Neural-network predictions for real and hypothetical materials (not first-principles results)

Crystal & Symmetry & Theory & Estimated band gap [eV] \\
\hline
TcHg8Mg7Se8S8 & R3m & ML-HSE06 & 0.9 \\